Machine-learning estimates, not calculations

## TaNi2(001) (I4/mmm)/TmMg(110) (Pm-3m)
surrogate r2SCAN+rVV10 results
work of separation: 3.86 J/m²

## TiSi2(111) (Fddd)/V3Ge(100) (Pm-3n)
surrogate r2SCAN+rVV10 results
work of separation: 3.88 J/m²

## Pb(001)/Sr-ended orthorhombic perovskite-type SrZrO3(010) interface
surrogate r2SCAN+rVV10 results
remark: this method failed a lab check: a work of adhesion's change between two substrates
work of separation: 0.62 J/m²

## P21/c TlAsS2(001) on P-43m Cu3TaTe4(100)
surrogate r2SCAN+rVV10 results
work of separation: 0.65 J/m²

## SrRuO3(010) (Pnma)/InGa3N4(010) (Cm) [wurtzite (11-20)]
surrogate r2SCAN+rVV10 results
remark: this method failed a lab check: work of separation
work of separation: 2.78 J/m²

## P63/mmc Zr(10-11) on I4/mcm Ta5Si3(101)
surrogate r2SCAN+rVV10 results
work of separation: 4.31 J/m²

## Ti2AlC(0001) (P6_3/mmc)/Cs2PtCl6(111) (Fm-3m)
surrogate r2SCAN+rVV10 results
remark: this method failed a lab check: work of separation
work of separation: 1.86 J/m²

## HfIr3(111) (Pm-3m)/Rh(111) (Fm-3m)
surrogate r2SCAN+rVV10 results
work of separation: 6.05 J/m²

## PdHg(101) (P4/mmm)/V2B3(010) (Cmcm)
surrogate r2SCAN+rVV10 results
work of separation: 3.14 J/m²

## P63/mmc Ti2GaN(0001) on P6/mmm YCo5(0001)
surrogate r2SCAN+rVV10 results
work of separation: 5.19 J/m²

## Im-3m Nb(110) on P-3m1 Ta2C(01-11)
surrogate r2SCAN+rVV10 results
work of separation: 4.3 J/m²

## Pt(110) (Fm-3m)/Ho2O2Se(01-11) (P-3m1)
surrogate r2SCAN+rVV10 results
remark: this method failed a lab check: work of separation
work of separation: 1.91 J/m²